ML estimates for possibly hypothetical materials.

When a-Si0.63B0.22La0.15O1.44N0.25 is calculated with ML-r²SCAN+rVV10 (remark: a learned potential made the glass), the tensile modulus is 72 GPa.

We ran ML-r²SCAN+rVV10 on a-(GeO2)0.693(Al2O3)0.176(P2O5)0.131 (remark: a learned potential made the glass) and found that its tensile modulus is 59 GPa.